Predictions of a model fitted to DFT:

glassy Si41N36B23 (density 3.017 g/cm³) was studied in ML-r²SCAN+rVV10 (remark: a learned potential made the glass), where its elastic modulus equals 255 GPa.

Within ML-r2SCAN, W3Pt on amorphous ZrO2 (remark: a learned potential made the glass; this method failed a lab check) is found to have an effective work function (EWF) of 4.19 eV.